Estimates from a network trained on simulations

| Formula | Symmetry | Theory | Result |
|---|---|---|---|
| C4H7N3O4S | P2_1/c | ML-r2SCAN meta-GGA | electron Frohlich coupling 6.3 |
| Ba2PdGa2 | C2/m | ML-r2SCAN meta-GGA | reflectance (650 nm) 57.4 % |
| CaNi2Zn3 | P6/mmm | ML-r2SCAN meta-GGA | elastic constant (C13) 71 GPa |
| ThAu2Si2 | I4/mmm | ML-r2SCAN meta-GGA | estimated band gap with spin-orbit coupling 0.00 eV |
| AcNbS4 | I4_1/amd | ML-HSE06 hybrid DFT | estimated least direct gap with spin-orbit coupling 2.61 eV |
| Li3PS4 | I-42m | ML-r2SCAN meta-GGA | largest shear thickness coupling k2 6.3 % |
| Y2Zr6Si2GeN4 | P63/mmc | ML-r2SCAN meta-GGA | formation energy with spin-orbit coupling -1.36 eV/atom |
| Zr3TeS8 | R-3m | ML-r²SCAN+rVV10 shifted to the HSE06 gap | refractive index at 589 nm (across c) 4.30 |